Al5AgSe8 (ML-estimated thermal conductivity k: 1.1 W/mK)
Mg₂Ge₀.₂₈Si₀.₇₂ (ML-estimated thermal conductivity k: 3.9 W/mK)
TiSe₃ (ML-estimated thermal conductivity k: 2.6 W/mK)
AlGeTe3 (ML-estimated thermal conductivity k: 0.8 W/mK)
SrSe₃ (ML-estimated thermal conductivity k: 1.6 W/mK)
TmSbO₄ (C2/c, #15) (ML-estimated thermal conductivity k: 2.8 W/mK)
Rb2In2TeS3 (ML-estimated thermal conductivity k: 0.74 W/mK)
Sc₆Se₅ (ML-estimated thermal conductivity k: 7.7 W/mK)
CuBiS (ML-estimated thermal conductivity k: 1.4 W/mK)